Estimated by a model fitted to DFT

α-V$_3$S(110) grown on bcc lithium(110) by ML-r²SCAN+rVV10 → interfacial work of separation 1.57 J m⁻²
cubic Nb$_3$Pt(110) grown on C15 YNi$_2$(110) by ML-r²SCAN+rVV10 → interfacial work of separation 4.69 J m⁻²
L10 platinum manganese (101) grown on orthorhombic AuSn$_4$(010) by ML-r²SCAN+rVV10 → interfacial work of separation 1.88 J m⁻²
cubic carbon(100) grown on β-PbF$_2$(111) by ML-r²SCAN+rVV10 → interfacial work of separation 0.88 J m⁻²
cubic Mo$_3$Ga(111) grown on hexagonal nickel nitride (0001) by ML-r²SCAN+rVV10 → interfacial work of separation 4.51 J m⁻²
monoclinic hafnium triselenide (001) grown on tetragonal hafnium oxide (100) by ML-r²SCAN+rVV10 → interfacial work of separation 0.68 J m⁻²
bcc niobium(111) grown on trigonal Hf$_2$N$_2$S(0001) by ML-r²SCAN+rVV10 (remark: this method failed a lab check: work of separation) → interfacial work of separation 2.66 J m⁻²
cubic silicon(100) grown on cubic lithium sulfide (110) by ML-r²SCAN+rVV10 → interfacial work of separation 1.06 J m⁻²
cubic iridium(111) grown on orthorhombic Te$_2$SO$_7$(110) by ML-r²SCAN+rVV10 (remark: this method failed a lab check: work of separation) → interfacial work of separation 1.15 J m⁻²
Fd-3m LaRh2(100) on Im-3m W(111) by ML-r²SCAN+rVV10 → interfacial work of separation 4.3 J m⁻²
hexagonal SrCuAs(0001) grown on hexagonal zinc sulfide (10-10) by ML-r²SCAN+rVV10 → interfacial work of separation 0.78 J m⁻²
tetragonal actinium oxychloride (001) grown on zinc-blende zinc telluride (110) by ML-r²SCAN+rVV10 → interfacial work of separation 0.33 J m⁻²
rock-salt lanthanum bismuthide (100) grown on monoclinic tantalum diarsenide (20-1) by ML-r²SCAN+rVV10 → interfacial work of separation 1.4 J m⁻²
cubic LaRu$_2$(110) grown on orthorhombic calcium titanate (001) by ML-r²SCAN+rVV10 (remark: this method failed a lab check: work of separation) → interfacial work of separation 1.91 J m⁻²
hexagonal scandium diboride (10-11) grown on L12 trinickel silicide (100) by ML-r²SCAN+rVV10 → interfacial work of separation 4.49 J m⁻²
Al$_3$Sc(111) in contact with scheelite-structured barium tungstate (101) by ML-r²SCAN+rVV10 (remark: this method failed a lab check: a work of adhesion's change between two substrates) → interfacial work of separation 0.62 J m⁻²